Surrogate-model predictions

surrogate HSE06 gives a nearest-neighbor pair of a Co_i interstitial and sulfur substituting for oxygen in monoclinic HfO2 (P21/c) a binding energy (positive if they attract) (between neutral defects) of 0.44 eV.